Please note that all values here are machine-learned estimates of the indicated method's results, not actual calculations or measurements. Some random noise has been added.

With exchange and correlation described by ML-HSE06, the pair binding energy (energy cost of separating the pair) for neutral defects for Sb on O's site next to interstitial Al in hexagonal La2O3 (P-3m1) is about 3.7 eV.
At the ML-HSE06 level, the E_bind (neutral defects, positive = bound) for a Ga_Ti-Moᵢ pair in rutile (TiO₂) is 3.2 eV.
In this work, the binding energy (positive if they attract) (between neutral defects) for Br incorporated on the O sublattice adjacent to a Ru interstitial defect in o-HfO2 (Pca2_1) at the ML-HSE06 level is -0.68 eV.
We report the ML-HSE06 binding energy of the complex (energy released on pairing) for neutral pair from neutral constituents for P on Ga's site next to P on Zn's site in InGaZnO4 (P2/m, an ordered alloy) as 0.1 eV.
For Ti on W's site next to interstitial Cr in 2H-WS2 (P63/mmc), the binding energy (neutral defects, positive means attraction) expected from ML-HSE06 is 1.9 eV.
The ML-HSE06 functional places the association energy (positive = bound) for neutral defects for a Ti_Ge-H_O pair in tetragonal GeO₂ at 0.0 eV.
This section concerns Te incorporated on the S sublattice complexed with interstitial Mo in tungstenite (tungsten disulphide) (P6_3/mmc, #194), whose binding energy (positive if they attract) (between neutral defects) in ML-HSE06 is 2.1 eV.
